rhombohedral La2Pt6As (No. 166) was studied in ML-r²SCAN, where its estimated band gap equals 0.00 eV.